Estimates for ideal, clean interfaces

According to surrogate r2SCAN+rVV10, the orthorhombic Nb$_{5}$B$_{6}$(010)/chalcopyrite zinc tin antimonide (100) interface (remark: this method failed a lab check: work of separation) has a separation work of 2.62 J/m².
At the surrogate r2SCAN+rVV10 level, a film of platinum(111) on N-ended ditantalum nitride ($\bar{1}$2$\bar{1}$1) (ε-Fe2N structure) (remark: this method has passed no lab check, and failed one on pairs that react) shows an ideal work of separation (W$_{sep}$) of 4.21 J/m².